Calculated results with some random noise added

monoclinic HfO2, magnesium on the hafnium site next to zirconium on the hafnium site by approximate HSE06 (remark: the host may rearrange around Mg_Hf–Zr_Hf(+1); a lower state of Mg_Hf–Zr_Hf(+1) may be missing; the host may rearrange around Mg_Hf(+1)) => fixed-charge binding energy (q = +1) 0.44 eV
4H-SiC in P63mc, F on C's site next to vanadium (V, which isn't a vacancy) on Si's site by approximate HSE06 hybrid DFT => pairing energy for F_{C}^{+1} + vanadium_{Si}^{-1} → (F_{C}–vanadium_{Si})^{0} (positive = bound) 1.42 eV
β-Ga2O3, C on O's site next to Ti on Ga's site by approximate HSE06 => pair binding energy (C_O(-1) + Ti_Ga(0) → C_O–Ti_Ga(-1)) 0.68 eV
Hf0.5Zr0.5O2 in hafnia's polar orthorhombic form, with Hf and Zr in alternate (001) planes, Mg at a site normally held by Hf adjacent to Ta at a site normally held by Hf by approximate HSE06 (remark: the host may rearrange around Mg_Hf–Ta_Hf(+1)) => transition level above valence band (+1/0) 0.62 eV
alpha-Al2O3, C on O's site next to interstitial H by approximate HSE06 => +1/0 level below the conduction band minimum 5.4 eV
Pt, vacancy-mediated Re_Pt (V_Pt partner), fcc by approximate r2SCAN => migration barrier (in all three dimensions) 2.92 eV
wurtzite GaN in P63mc, H at an interstitial site next to Fe at a site normally held by Ga by approximate HSE06 => energy of the +1/0 transition below the conduction band bottom 2.07 eV